Formula  Space group  System  Theory  Formation enthalpy [eV]
Bi4CrWO12  C2, #5  Va_{Cr}^0 center, in the chromium-rich limit  ML-r2SCAN+U  9.30
Th2MnIr2  Immm, #71  Va_{Mn}^0 center, in the manganese-rich limit  ML-DFT (r2SCAN)  1.28
SrGe4O9  P321, #150  Va_{O}^0 center, in the oxygen-rich limit  ML-DFT (r2SCAN)  3.45
tetragonal tungsten bronze Sr3Nb5O15  -  Va_{Nb}^0 center, in the niobium-rich limit  ML-DFT (r2SCAN)  4.55
Sc5HfGa4  C2/m, #12  Va_{Ga}^0 center, in the gallium-rich limit  ML-DFT (r2SCAN)  2.03
Ag2CdGeTe2Se2  C2, #5  Va_{Te}^0 center, in the tellurium-rich limit  ML-DFT (r2SCAN)  1.50
MnGe7V8O32  Fmm2  neutral V vacancy, V-rich  ML-r2SCAN+U  6.96
NbO2F  Imma, #74  Va_{Nb}^0 center, in the niobium-rich limit  ML-DFT (r2SCAN)  14.77
Ag3VS4  Pmn21, #31  Va_{S}^0 center, in the sulfur-rich limit  ML-DFT (r2SCAN)  1.71
SrLaZnTaO6  P21  neutral Sr vacancy, Sr-rich  ML-DFT (r2SCAN)  9.62
Sc3Fe6Pb5  Immm  neutral Fe vacancy, Fe-rich  ML-DFT (r2SCAN)  0.09
KRhF6  P-1, #2  Va_{F}^0 center, in the fluorine-rich limit  ML-DFT (r2SCAN)  2.05
Tl2CO3  C2/m, #12  Va_{O}^0 center, in the oxygen-rich limit  ML-r2SCAN+rVV10  3.95
Cd2In4FeHgO6  P3m1, #156  Va_{Cd}^0 center, in the cadmium-rich limit  ML-DFT (r2SCAN)  1.00
RaRu2O6  P-31m, #162  Va_{O}^0 center, in the oxygen-rich limit  ML-DFT (r2SCAN)  3.27
Ba2RuO4  Pmma, #51  Va_{Ru}^0 center, in the ruthenium-rich limit  ML-DFT (r2SCAN)  1.21